# Neural-network predictions

We ran ML-r2SCAN+rVV10 on Ba3P3Sc2 [Cmcm, no. 63] and found that its imaginary part of the dielectric function at 633 nm is 4.7. When a film of hexagonal AlN(10-10) on cubic LaP(100) is calculated with ML-r2SCAN+rVV10 with HSE06 band edges, the conduction band offset E_c(AlN) − E_c(LaP) is 3.16 eV.